At the ML-r2SCAN level, Fe2Mo2SiAs (Pmc2_1, #26) shows an opaque-surface solar absorptance α_sol of 42 %.
At the ML-r2SCAN level, CaCu4Ta2 (I4/mmm) shows an opaque-surface solar absorptance α_sol of 42 %.
At the ML-r2SCAN level, Ca3Ag2Al9 (Immm) shows an opaque-surface solar absorptance α_sol of 37 %.
According to ML-r2SCAN, Ga2In2Sc2LaCa (I4/mmm, #139) has an opaque-surface solar absorptance α_sol of 42 %.
At the ML-r2SCAN level, NiF7Bi2P2 (I4/mmm, #139) shows an opaque-surface solar absorptance α_sol of 63 %.
According to ML-r2SCAN, WFe2P (P4/mmm, #123) has an opaque-surface solar absorptance α_sol of 41 %.
According to ML-r2SCAN, GaInCa (P6_3/mmc, #194) has an opaque-surface solar absorptance α_sol of 40 %.
According to ML-r2SCAN, Co3Cu2Sb (P-3m1) has an opaque-surface solar absorptance α_sol of 41 %.
According to ML-r2SCAN, ordered Mn3SiSe0.5S1.5 (C2/m, #12) has an opaque-surface solar absorptance α_sol of 54 %.
According to ML-r²SCAN+rVV10, In2Sn6OF (Fm-3m, #225) has an opaque-surface solar absorptance α_sol of 31 %.
According to ML-r2SCAN, Sc2IrPd (Fm-3m) has an opaque-surface solar absorptance α_sol of 38 %.
At the ML-r2SCAN level, AlCu6PdLa2 (C2/m, #12) shows an opaque-surface solar absorptance α_sol of 35 %.
At the ML-r²SCAN+rVV10 level, Ni2GeTe10IrPt (P1, #1) shows an opaque-surface solar absorptance α_sol of 40 %.
According to ML-r2SCAN, Ti4SbPN2 (P-6m2, #187) has an opaque-surface solar absorptance α_sol of 41 %.
At the ML-r2SCAN level, Rh5Ir2YO12 (Pmm2, #25) shows an opaque-surface solar absorptance α_sol of 65 %.
According to ML-r2SCAN, Sr2MgCu3Ga4 (P-4m2) has an opaque-surface solar absorptance α_sol of 29 %.